Output of a DFT surrogate

ML-DD-RSH-CAM with spin-orbit coupling run on hexagonal VTi3Ca4Si3N12 [P-62m, No. 189] finished: estimated electronic band gap = 1.6 eV
ML-r2SCAN+rVV10 run on amorphous Si69La31 oxide (remark: a learned potential made the glass) finished: E = 70 GPa
ML-r2SCAN+rVV10 run on amorphous Ta62Ni38 oxide (remark: a learned potential made the glass) finished: E = 98 GPa
ML-HSE06 with spin–orbit coupling run on GaP/AlxGa1−xAs (x = 0.625) heterojunction on Al0.75Ga0.25P(001) (remark: this method failed a lab check) finished: conduction band offset ΔEc (positive if lower in GaP) = -0.3 eV
ML-r2SCAN+rVV10 with HSE06 band edges run on tetragonal BaTiO3 (110)/MgB4 (001) interface finished: valence band offset ΔEv (positive if lower in MgB4) = -3.5 eV
ML-r2SCAN+rVV10 run on orthorhombic RbH11C16N3O5 [Pbam, No. 55], (1 0 1) slab, from the bulk band edges finished: E_vac − E_VBM = 5.3 eV
ML-DFT-r2SCAN run on monoclinic Al4P3O15H3 [C2/c, No. 15], (0 0 1) slab, from the bulk band edges finished: E_vac − E_VBM = 8.2 eV
ML-r2SCAN+rVV10 run on WSi2 (110)/FeSi (110) (remark: this method failed a lab check) finished: ideal work of separation (W_sep) = 4.2 J m⁻²